These notes report only estimates from a machine-learned model of what the named methods would give, not calculations or measurements. Some random noise has been added.

Applied to the VSi2/Ge(110) interface with interstitial W (remark: an idealized interface), ML-estimated r2SCAN gives the dopant segregation energy (best interface site relative to the semiconductor interior, negative if the interface is preferred) as -3.6 eV.
For the O_i defect at an interface site in the ScNiGa2/Si(001) stack (remark: an idealized interface), we find the ML-estimated r2SCAN bulk-to-interface segregation energy to be about -0.71 eV.
Based on ML-estimated r2SCAN, the segregation energy for the As-on-Ge substitution at the interface that Ge(110) forms with Re (remark: an idealized interface) is estimated at -1.3 eV.
The value we adopt for the ML-estimated r2SCAN interface segregation energy of an interstitial Au atom located at the Si(001)/amorphous Y2O3 boundary (remark: an idealized interface; a learned potential made the glass) is -1.1 eV.
[ML-estimated r2SCAN] The segregation energy (final minus initial energy as the dopant leaves the semiconductor interior for the best interface site) for S at a site normally held by Ge at the interface of Tl on Ge(001) (remark: an idealized interface) is -2.1 eV.
In this work, the segregation energy (energy change on moving the dopant from inside the semiconductor to its most stable interface site) for the Ti2Ga3/Si(111) interface with the Pd interstitial (remark: an idealized interface) at the ML-estimated r2SCAN level is -2.0 eV.
Using ML-estimated r2SCAN, we find that the segregation energy per dopant atom for interstitial Ti at the plane of contact between YRh5 and Si(110) (remark: an idealized interface) is -2.17 eV.
For a system consisting of interstitial C at the interface of Si(110) with an overlayer of HfMo2 (remark: an idealized interface), the ML-estimated r2SCAN bulk-to-interface segregation energy is -2.6 eV.
The segregation energy (dopant energy at the best interface site minus that inside the semiconductor) for substitutional Bi on the Si site at the interface that SiGe(110) forms with K (remark: an idealized interface), according to ML-estimated r2SCAN, is -1.6 eV.
If you need the bulk-to-interface transfer energy (dopant energy at the best interface site minus that in the semiconductor) for the amorphous Zr0.9Al0.1O1.95/Si(001) interface with an interstitial Zr atom (remark: an idealized interface; a learned potential made the glass), ML-estimated r2SCAN gives -0.8 eV.
[ML-estimated r2SCAN] The interfacial segregation energy (energy at the preferred interface site, taking the semiconductor interior as zero) for the LaIr2 (relaxed from COD 2310884)/Si(110) heterointerface hosting Bi occupying one Si site (remark: an idealized interface) is about -1.60 eV.
If ML-estimated r2SCAN is used for an extra Ni atom between lattice sites in the interfacial region of amorphous Sc0.9Hf0.1O1.55/Si(001) (remark: an idealized interface; a learned potential made the glass), the resulting segregation energy (negative when the best interface site is more stable than a site inside the semiconductor) is 0.02 eV.
The ML-estimated r2SCAN prediction for the bulk-to-interface segregation energy of Ge on a host lattice site at the buried interface of WNi4-covered Si(110) (remark: an idealized interface) is about 0.01 eV.
[ML-estimated r2SCAN] The segregation energy (best interface site versus semiconductor bulk, negative values favour pile-up) for Nb at an interstitial site at the amorphous Y0.8Al0.2O1.5/Si(001) interface (remark: an idealized interface; a learned potential made the glass) is -0.2 eV.
Within ML-estimated r2SCAN, the interface segregation energy for S on a host lattice site at the LaSn3/SiGe(110) interface (remark: an idealized interface) comes to about -2.9 eV.
